Learned estimates of DFT results for known or invented materials:

When ZrTi4V7NiO30 (space group P-1) is calculated with ML-HSE06 hybrid DFT, the electronic permittivity is 4.7.
When Mg<sub>2</sub>ScLa (space group No. 123) is calculated with ML-r2SCAN meta-GGA, the predicted band gap is 0.0 eV.